ML-r2SCAN+rVV10 predicts that the neutral point defect v_Sn in ordered Sn0.8Ge0.2S (space group I4, No. 79) (Sn-rich conditions) has a formation energy of 0.45 eV. ML-r2SCAN meta-GGA predicts that the neutral point defect v_La in LaNi2P2 (space group I4/mmm, No. 139) (La-rich conditions) has a formation energy of 4.34 eV. ML-r2SCAN meta-GGA gives the neutral point defect v_N in MgZrN2 (space group R-3m, No. 166) (N-rich conditions) a formation energy of 3.63 eV. ML-r2SCAN+rVV10 predicts that a neutral O vacancy in PrBO3 (space group Pnma) (O-rich) has a formation energy of 6.40 eV. ML-r2SCAN meta-GGA predicts that a neutral O vacancy in Ba2RhO4 (space group I4/mmm) (O-rich) has a formation energy of 2.32 eV. ML-r2SCAN meta-GGA predicts that the neutral point defect v_Ta in KNaNdTaO5 (space group P4/nmm, No. 129) (Ta-rich conditions) has a formation energy of 14.79 eV. ML-r2SCAN+rVV10 predicts that the neutral point defect v_Sb in ordered Ga0.2Al0.8Sb (space group Imm2, No. 44) (Sb-rich conditions) has a formation energy of 3.65 eV. ML-r2SCAN meta-GGA predicts that a neutral Se vacancy in Mo5Se4 (space group C2/m) (Se-rich) has a formation energy of 2.99 eV. ML-r2SCAN meta-GGA gives the neutral point defect v_N in LaMnN2 (space group C2, No. 5) (N-rich conditions) a formation energy of 1.29 eV. ML-r2SCAN meta-GGA gives the neutral point defect Va_Mn in MnVAu3 (space group Cm, No. 8) (Mn-rich conditions) a formation energy of 1.32 eV. ML-r2SCAN meta-GGA predicts that the neutral point defect v_N in La3Ta2N5S2 (space group I4/mmm, No. 139) (N-rich conditions) has a formation energy of 2.25 eV. ML-r2SCAN meta-GGA gives the neutral point defect v_S in NaSe4SiS4 (space group Pban, No. 50) (S-rich conditions) a formation energy of 0.59 eV. ML-r2SCAN+rVV10 gives the neutral point defect v_Fe in In11FeTe2S16 (space group P-4, No. 81) (Fe-rich conditions) a formation energy of 3.34 eV. ML-r2SCAN+rVV10 gives the neutral point defect v_Bi in BaAu2Bi2 (space group P21/m, No. 11) (Bi-rich conditions) a formation energy of 0.73 eV. ML-r2SCAN meta-GGA predicts that the neutral point defect v_Sr in SrRh3Sb2 (space group C2/m, No. 12) (Sr-rich conditions) has a formation energy of 3.44 eV. ML-HSE06 hybrid DFT predicts that the neutral point defect v_Te in chalcopyrite silver gallium telluride (Te-rich conditions) has a formation energy of 2.39 eV.